These calculated values have been blurred a little, so none is exact

With approximate HSE06, we obtain for the F_O-V_Si pair in hafnon, HfSiO4 (remark: the host may rearrange around F_O–v_Si(+2); a lower state of F_O–v_Si(+2) may be missing; F_O–v_Si(+1) can rearrange into a lower defect; the host may rearrange around F_O–v_Si(+1); F_O–v_Si can rearrange into a lower defect) a ε(+2/+1) above the valence band maximum of 1.25 eV.

Calculations on a single Sc atom replacing Ti and Al on the Ti sublattice side by side in tetragonal SrTiO3 (I4/mcm) with approximate HSE06 (remark: sensitive to the host's soft mode; the perfect host can distort, which the reference lacks; the host may rearrange around Al_Ti–Sc_Ti(0)) yield a transition level for 0/-2 relative to the VBM of 0.96 eV.

With approximate HSE06, we obtain for the nearest-neighbour configuration of Ti substituting for Zr and Ga substituting for Zr in monoclinic ZrO2 (remark: the host may rearrange around Ga_Zr–Ti_Zr(+1)) a transition level for +1/0 relative to the VBM of 0.43 eV.

Calculations on the B_Si-Mg_Si pair in alpha-quartz SiO2 with approximate HSE06 yield a thermodynamic 0/-1 level above the valence band of 3.43 eV.

With approximate HSE06, we obtain for the O vacancy and the Ge vacancy on neighbouring sites in rutile GeO2 (remark: v_Ge–v_O can rearrange into a lower defect) a ε(-1/-2) − E_V of 1.7 eV.

With approximate HSE06, we obtain for the C_Al-Cl_O pair in alpha-Al2O3 (R-3c) (remark: C_Al–Cl_O(-2) can rearrange into a lower defect; C_Al–Cl_O(-2) has rearranged away from the named sites; C_Al–Cl_O(-3) has rearranged away from the named sites; C_Al–Cl_O can rearrange into a lower defect) a -2/-3 charge-state transition energy above the VBM of 6.12 eV.

With approximate HSE06, we obtain for a single F atom replacing O paired with a vacancy left by a missing Zn atom at nearest-neighbour distance in wurtzite ZnO a ε(0/-1) − E_V of 1.09 eV.

Calculations on Al on Si's site next to C on N's site in orthorhombic Si2N2O with approximate HSE06 (remark: the host may rearrange around Al_Si–C_N(+2)) yield a (+2/0) level measured from the valence band maximum of 0.43 eV.